* La2SnSe (space group P4/mmm), (101) surface plane: ML-DFT (r2SCAN) WF 3.1 eV
* La3Cu4In4 (space group Immm), (001) surface plane: ML-DFT (r2SCAN) WF 3.3 eV
* SbS (space group P-3m1), (0001) surface plane: ML-DFT (r2SCAN) WF 5.1 eV
* Zr3Se4 (space group P63/m), (0001) surface plane: ML-DFT (r2SCAN) WF 3.7 eV
* CuSbP (space group P21/c), (100) surface: ML-DFT (r2SCAN) WF 4.5 eV
* Ti11MnO4 (space group P63/mmc), (0001) surface plane: ML-DFT (r2SCAN) WF 4.3 eV
* CaV2C (space group P4/nmm), (001) surface plane: ML-DFT (r2SCAN) WF 3.1 eV
* V7Zn (space group Fm-3m), (110) surface plane: ML-DFT (r2SCAN) WF 4.3 eV
* Sc2HfIr3 (space group P4/mmm), (104) surface plane: ML-DFT (r2SCAN) WF 4.2 eV
* Nb4CS5 (space group C2/m), (20-1) surface plane: ML-r2SCAN+rVV10 WF 5.5 eV
* VAg3 (space group Pmmn), (001) surface plane: ML-DFT (r2SCAN) WF 4.3 eV
* Hf4ZnN2 (space group Cmcm), (023) surface plane: ML-DFT-PBEsol WF 3.7 eV